Estimates for ideal, clean interfaces

When P63/mmc Hf(10-11) on C2/c ZnSiO3(010) is calculated with ML-estimated r2SCAN+rVV10 (remark: this method failed a lab check: work of separation), the ideal work of separation is 2.47 J/m2.

We ran ML-estimated r2SCAN+rVV10 on TaN(10-10) [P-6m2]/hexagonal TaB2(0001) and found that its ideal work of separation is 3.76 J/m2.

When orthorhombic YGe3(010)/trigonal Ac2O3(01-11) is calculated with ML-estimated r2SCAN+rVV10 (remark: this method failed a lab check: work of separation), the ideal work of separation is 1.24 J/m2.

When hexagonal FeSn(0001)/bcc W(111) is calculated with ML-estimated r2SCAN+rVV10, the ideal work of separation is 5 J/m2.